Estimated by a model fitted to DFT

## I4/mmm MoSi2(001) on Pm-3m TlBr(100)
estimated r²SCAN+rVV10 results
remark: this method failed a lab check: work of separation
work of separation: 0.46 J/m²

## C2/m Ni3Sn4(100) on Fm-3m Au(111)
estimated r²SCAN+rVV10 results
work of separation: 2.47 J/m²

## tetragonal TaMoN(001)/cubic LaSb(100)
estimated r²SCAN+rVV10 results
work of separation: 1.16 J/m²

## Pm-3m Ni3Si(110) on I41/amd Sn(100)
estimated r²SCAN+rVV10 results
work of separation: 3.12 J/m²

## delafossite PtCoO₂(01-12)/orthorhombic HfSi₂(010)
estimated r²SCAN+rVV10 results
work of separation: 3.36 J/m²

## C2/m TaTe2(20-1) on Pmmn TaNi3(001)
estimated r²SCAN+rVV10 results
work of separation: 1.64 J/m²

## face-centered cubic Au(111)/orthorhombic Ag₃Sn(001)
estimated r²SCAN+rVV10 results
work of separation: 1.84 J/m²

## P63/mmc Ti(10-10) on Ibam SiS2(010)
estimated r²SCAN+rVV10 results
remark: this method failed a lab check: work of separation
work of separation: 2.14 J/m²

## Fd-3m PrPt2(111) on P21/c MoO2(10-1)
estimated r²SCAN+rVV10 results
work of separation: 2.99 J/m²

## 1T-PtTe₂(0001)/tetragonal W₂B(211)
estimated r²SCAN+rVV10 results
work of separation: 1.85 J/m²

## I4/mcm Co2B(101) on Fm-3m Al(110)
estimated r²SCAN+rVV10 results
work of separation: 4.13 J/m²

## Pnma TcP3(100) on R-3c Ga2O3(10-11)
estimated r²SCAN+rVV10 results
work of separation: 1.63 J/m²